MgZnSe2 (P-4m2), (112) surface, from the bulk band edges by ML-DFT-r2SCAN → ionization potential 6.2 eV
LaCu2O4 (C2/c), (100) surface, from the bulk band edges by ML-DFT-r2SCAN → ionization potential 4.7 eV
CaNi(SeO4)2 (0001) (R-3, No. 148), from the bulk band edges by ML-r2SCAN+U → ionization potential 6.8 eV
CsLu2CuSe4 (Cmcm), (130) surface, from the bulk band edges by ML-DFT-HSE06 → ionization potential 4.6 eV